Compound & Symmetry & Case & Method & Result \\
\hline
Ag$_{2}$AlAsSe$_{4}$ & I-4 & - & ML-HSEsol & formation energy -0.36 eV per atom \\
ScSb2PtRh & I4/mmm & neutral Rh vacancy, Rh-rich & ML-r²SCAN & formation energy 0.68 eV \\